Machine-learning estimates (not calculations)

Calculations on NaBr in Pm-3m with ML-r2SCAN+rVV10 shifted to the HSE06 gap yield a direct-transition absorption coefficient α(589 nm) of 0 per μm.
With ML-r2SCAN+rVV10 shifted to the HSE06 gap, we obtain for C9H5ClP2OSe in P-1, no. 2 a direct-transition absorption coefficient α(589 nm) of 0 per μm.
Calculations on AgPtLuO4 in Imma with ML-r2SCAN shifted to the HSE06 gap yield a direct-transition absorption coefficient α(589 nm) of 0 per μm.
Calculations on LiK2SbCl6 in Fm-3m, no. 225 with ML-r2SCAN+rVV10 shifted to the HSE06 gap yield a direct-transition absorption coefficient α(589 nm) of 0 per μm.
Calculations on LaY3P4O16 in C222 with ML-r2SCAN shifted to the HSE06 gap yield a direct-transition absorption coefficient α(589 nm) of 0 per μm.
With ML-r2SCAN+rVV10 shifted to the HSE06 gap, we obtain for HfRb2Br2Cl4 in C2/m, no. 12 a direct-transition absorption coefficient α(589 nm) of 0 per μm.
With ML-r2SCAN shifted to the HSE06 gap, we obtain for AgBSe2 in P21, no. 4 a direct-transition absorption coefficient α(589 nm) of 1 per μm.
Calculations on ReW2Ca2TlO12 in P2/c, no. 13 with ML-r2SCAN shifted to the HSE06 gap yield a direct-transition absorption coefficient α(589 nm) of 0 per μm.
With ML-r2SCAN+rVV10 shifted to the HSE06 gap, we obtain for Co2BiYSe5 in C2, no. 5 a direct-transition absorption coefficient α(589 nm) of 7 per μm.
Calculations on AlLa2N3 in C2/c, no. 15 with ML-r2SCAN shifted to the HSE06 gap yield a direct-transition absorption coefficient α(589 nm) of 0 per μm.
Calculations on Sr2CaAlO4F in Fmmm with ML-r2SCAN shifted to the HSE06 gap yield a direct-transition absorption coefficient α(589 nm) of 0 per μm.
Calculations on Fe17Mg7Ca7O32 in Pmmn, no. 59 with ML-r2SCAN+U shifted to the HSE06 gap yield a direct-transition absorption coefficient α(589 nm) of 0 per μm.
Calculations on CPN3 in R32, no. 155 with ML-r2SCAN shifted to the HSE06 gap yield a direct-transition absorption coefficient α(589 nm) of 0 per μm.
With ML-r2SCAN+rVV10 shifted to the HSE06 gap, we obtain for Ca2PbI6 in R-3m, no. 166 a direct-transition absorption coefficient α(589 nm) of 0 per μm.
With ML-r2SCAN shifted to the HSE06 gap, we obtain for TaBiCa2O6 in R3, no. 146 a direct-transition absorption coefficient α(589 nm) of 0 per μm.
With ML-r2SCAN shifted to the HSE06 gap, we obtain for tritin tetraoxide (Sn3O4) in Pbam, no. 55 a direct-transition absorption coefficient α(589 nm) of 0 per μm.
Calculations on CrK3Cl6 in P-31c, no. 163 with ML-r2SCAN+U shifted to the HSE06 gap yield a direct-transition absorption coefficient α(589 nm) of 0 per μm.
Calculations on BaTlBr3 in Cmcm, no. 63 with ML-r2SCAN+rVV10 shifted to the HSE06 gap yield a direct-transition absorption coefficient α(589 nm) of 0 per μm.
With ML-r2SCAN+rVV10 shifted to the HSE06 gap, we obtain for Sr2SIF in Cmme, no. 67 a direct-transition absorption coefficient α(589 nm) of 0 per μm.
Calculations on C7H14P4O3 in P-1, no. 2 with ML-r2SCAN+rVV10 shifted to the HSE06 gap yield a direct-transition absorption coefficient α(589 nm) of 0 per μm.
With ML-r2SCAN shifted to the HSE06 gap, we obtain for Ag2BiNpO6 in Fm-3m a direct-transition absorption coefficient α(589 nm) of 1 per μm.
With ML-r2SCAN+U+rVV10 shifted to the HSE06 gap, we obtain for C2H6AlCl3Se in Pbcm, no. 57 a direct-transition absorption coefficient α(589 nm) of 0 per μm.
With ML-r2SCAN+U shifted to the HSE06 gap, we obtain for Mn2LaBa3Ge3O13 in P-1, no. 2 a direct-transition absorption coefficient α(589 nm) of 0 per μm.
Calculations on TaFeRuGa in F-43m with ML-r2SCAN shifted to the HSE06 gap yield a direct-transition absorption coefficient α(589 nm) of 25 per μm.